Estimates, from a fitted model

For each compound: ML-estimated melting point [K]; ML-estimated thermal conductivity λ [W/(m K)]; ML-estimated bulk modulus [GPa]
BeBiCl5 (beryllium bismuth chloride) is 546 0.67 16
RbPb2Cl5 (rubidium lead chloride) is 745 0.472 19
Rb4As9Se9 is 712 0.74 14
Ba9Fe3Ta5O26 (barium iron tantalum oxide) is 2195 2.66 150
La5O9 (lanthanum oxide) is 2501 4.48 130
ZnAg3Br5 is 602 0.329 18
intermetallic Sc5Ir2 (C2/c) is 1643 2.78 100
SbTl9S6 is 707 0.384 21